Estimated by a model fitted to DFT

P6₃/mmc Lu(10-11) grown on Pm-3m Sc₃InN(110) by ML-estimated r2SCAN+rVV10 -> ideal work of separation (W_sep) 2.26 J/m²
Pnma TiSi(210) grown on Fm-3m Rb₂TeCl₆(100) by ML-estimated r2SCAN+rVV10 (remark: this method failed a lab check: work of separation) -> ideal work of separation (W_sep) 0.4 J/m²
Fm-3m ZrC(100) grown on Fm-3m Co₂MnGe(100) by ML-estimated r2SCAN+rVV10 -> ideal work of separation (W_sep) 3.47 J/m²
P4₂/mnm IrO₂(100) grown on P-3m1 Mg₃Sb₂(10-11) by ML-estimated r2SCAN+rVV10 (remark: this method failed a lab check: work of separation) -> ideal work of separation (W_sep) 2.24 J/m²
Pa-3 RuS2(100) on Fm-3m NaBr(110) by ML-estimated r2SCAN+rVV10 -> ideal work of separation (W_sep) 0.49 J/m²
P-6m2 LiPd(0001) grown on P4₂/mnm TaO₂(100) by ML-estimated r2SCAN+rVV10 -> ideal work of separation (W_sep) 1.58 J/m²
P-6m2 WC(10-10) grown on Pnma SrHfO₃(101) by ML-estimated r2SCAN+rVV10 (remark: this method failed a lab check: work of separation) -> ideal work of separation (W_sep) 1.52 J/m²
Pnma LaFeO₃(110) grown on F-43m InSb(111)A by ML-estimated r2SCAN+rVV10 -> ideal work of separation (W_sep) 0.82 J/m²
Fm-3m Ag(110) grown on P2₁/m NbSe₃(001) by ML-estimated r2SCAN+rVV10 -> ideal work of separation (W_sep) 1.09 J/m²
ruthenium diboride-structured OsB₂(210)/Pb(111) interface by ML-estimated r2SCAN+rVV10 (remark: this method has passed no lab check, and failed one on pairs that react) -> separation work 1.53 J/m²
Fm-3m HoTe(100) grown on P2₁3 RuSi(100) by ML-estimated r2SCAN+rVV10 (remark: this method failed a lab check: work of separation) -> ideal work of separation (W_sep) 2.1 J/m²
CuAl2-structured Ni₂B(101)/Mg(0001) interface by ML-estimated r2SCAN+rVV10 (remark: this method has passed no lab check, and failed one on pairs that react) -> separation work 2.95 J/m²